Approximate values from a learned model for known or invented materials (not first-principles results):

[ML-r²SCAN] ScCd2Sn4Ge2Rh [P4/mmm]: C_abs/V of a small sphere in water (700–1350 nm) = 3.03 μm²/μm³
[ML-r²SCAN] CaTe3Fe [Pm-3m]: interband imaginary permittivity ε″ at 1.25 eV = 14.9
[ML-r²SCAN] Sc4AgZnIn2 [R-3m]: interband imaginary permittivity ε″ at 0.75 eV = 17.9
[ML-r2SCAN+rVV10 shifted to the HSE06 gap] Sn(SO4)2 [C2/m]: optical birefringence (λ → ∞) = 0.110